indium(101) deposited on strontium oxide (100) by ML-r2SCAN+rVV10 (remark: this method failed a lab check) => W_sep 0.7 J m⁻²
ScAuSn(100) deposited on barium zirconate (100) by ML-r2SCAN+rVV10 (remark: this method failed a lab check) => W_sep 1.2 J m⁻²
Fm-3m RbH(110) on Pnma BaSi2O5(100) by ML-r2SCAN+rVV10 (remark: this method failed a lab check) => W_sep 0.6 J m⁻²
Pnma SrCaSi(100) on P3121 GaAsO4(0001) by ML-r2SCAN+rVV10 (remark: this method failed a lab check) => W_sep 2.8 J m⁻²
platinum(111) deposited on Sr₂Nb₅O₉(001) by ML-r2SCAN+rVV10 (remark: this method failed a lab check) => W_sep 2.3 J m⁻²
barium tungstate (101) deposited on aluminum fluoride (0001) by ML-r2SCAN+rVV10 (remark: this method failed a lab check) => W_sep 0.8 J m⁻²
tribarium silicate (112) deposited on dysprosium dihydride (111) by ML-r2SCAN+rVV10 (remark: this method failed a lab check) => W_sep 0.6 J m⁻²
Ca₃BiN(110) deposited on bismuth telluride (0001) by ML-r2SCAN+rVV10 (remark: this method failed a lab check) => W_sep 0.6 J m⁻²
barium hydride chloride (001) deposited on boron arsenide (110) by ML-r2SCAN+rVV10 (remark: this method failed a lab check) => W_sep 0.2 J m⁻²
F-43m ZnSe(111)A on R-3m TlSbTe2(01-12) by ML-r2SCAN+rVV10 (remark: this method failed a lab check) => W_sep 0.5 J m⁻²
P63/mmc Ti2InN(0001) on P63/mcm Ta5N6(0001) by ML-r2SCAN+rVV10 (remark: this method failed a lab check) => W_sep 3.9 J m⁻²
P4/nmm CaHI(001) on Fm-3m MnSe(100) by ML-r2SCAN+rVV10 (remark: this method failed a lab check) => W_sep 0.3 J m⁻²